Estimates from a network trained on simulations for real and hypothetical materials (not calculations):

When Si substituting for P (Si_P) in Cu₄SnP₁₀ [R3m] (in the growth that favours it most) is calculated with ML-r²SCAN with HSE06 band edges (remark: further charges may be stable), the E_form (EF at midgap) is 1.1 eV.
When Eu substituting for Sn (Eu_Sn) in tin disulfide [P6₃mc] (in the growth that favours it most) is calculated with ML-r²SCAN+rVV10 with HSE06 band edges (remark: further charges may be stable), the E_form (EF at midgap) is 2.1 eV.
We ran ML-r²SCAN with HSE06 band edges on a vacant Ga site (Va_Ga) in GaHgGe₂PS₅ [P2₁] (in the growth that favours it most) (remark: further charges may be stable) and found that its E_form (EF at midgap) is 1.7 eV.
We ran ML-r²SCAN with HSE06 band edges on Ta on O's site in SnB4O7 [Pmn21] (in the growth that favours it most) (remark: further charges may be stable) and found that its E_form (EF at midgap) is 6.9 eV.
When an interstitial H atom (Hᵢ) in aluminum fluoride [R3̄c] (in the growth that favours it most) is calculated with ML-r²SCAN with HSE06 band edges (remark: further charges may be stable), the E_form (EF at midgap) is 2.1 eV.
When the O self-interstitial (Oᵢ) in SbB₂CO₆ [P1̄] (in the growth that favours it most) is calculated with ML-r²SCAN with HSE06 band edges (remark: further charges may be stable), the E_form (EF at midgap) is 1.3 eV.
When a vacant S site (Va_S) in ordered K₁.₅Rb₀.₅Li₂TiS₄ [P4₂/mcm] (in the growth that favours it most) is calculated with ML-r²SCAN with HSE06 band edges (remark: further charges may be stable), the E_form (EF at midgap) is 1.4 eV.
We ran an ML model of the study of a defect (r²SCAN, against HSE06's band edges) on N substituting for O (N_O) in sinhalite (MgAlBO₄) (remark: further charges may be stable) and found that its E_form (mid-gap Fermi level, growth conditions favoring the defect) is 1.9 eV.
When a vacant O site (Va_O) in calcium orthogermanate [P2₁/c] (in the growth that favours it most) is calculated with ML-r²SCAN with HSE06 band edges (remark: further charges may be stable), the E_form (EF at midgap) is 0.7 eV.
We ran an ML model of the study of a defect (r²SCAN, against HSE06's band edges, with one trapped carrier's self-interaction removed) on an interstitial Na atom (Naᵢ) in magnesium orthosilicate [Pnma] (remark: further charges may be stable) and found that its E_form (mid-gap Fermi level, growth conditions favoring the defect) is 1.1 eV.
When an interstitial H atom (Hᵢ) in Ga₂Se₅ [Cc] is calculated with an ML model of the study of a defect (r²SCAN+rVV10, against HSE06's band edges) (remark: further charges may be stable), the E_form (mid-gap Fermi level, growth conditions favoring the defect) is 1.3 eV.
When Au on Zn's site in ZnSiP2 [I-42d] (in the growth that favours it most) is calculated with ML-r²SCAN with HSE06 band edges (remark: further charges may be stable), the E_form (EF at midgap) is 0.8 eV.
When interstitial Y in Y3Al2FeIrO12 [R-3] (in the growth that favours it most) is calculated with ML-r²SCAN with HSE06 band edges (remark: further charges may be stable), the E_form (EF at midgap) is 5.2 eV.
We ran ML-r²SCAN with HSE06 band edges on a vacant O site (Va_O) in lanthanum oxybromide [P4/nmm] (in the growth that favours it most) (remark: further charges may be stable) and found that its E_form (EF at midgap) is -1.3 eV.
When Sc on P's site in Ag3Sn2Si3P6 [I-43m] (in the growth that favours it most) is calculated with ML-r²SCAN with HSE06 band edges (remark: further charges may be stable), the E_form (EF at midgap) is 2.5 eV.
We ran ML-r²SCAN+rVV10 with HSE06 band edges on Zn substituting for Ga (Zn_Ga) in Ga₄SiSb₂Te [I4̄2m] (in the growth that favours it most) (remark: further charges may be stable) and found that its E_form (EF at midgap) is 0.2 eV.